# ML estimates for real and hypothetical materials

| Compound | Symmetry | Case | Theory | Result |
|---|---|---|---|---|
| OsC3O3F2 | P3_1, #144 | osmium vacancy (V(Os)) diffusion, ion charge: 1, path: the easiest | ML-HSE06 on a learned potential's paths | diffusion energy barrier 1.99 eV |
| (1 0 1)-oriented La2YCBi surface | P4/mmm, #123 | - | ML-r2SCAN | WF 2.56 eV |
| Rh2Te3 | P-3m1 | - | ML-PBEsol | resistivity ρ at 300 K 39.5 μΩ·cm |
| (3 1 0)-oriented Cu2Tm2O5 surface | Pna2_1, #33 | - | ML-r2SCAN+U | surface formation energy 1.30 J/m2 |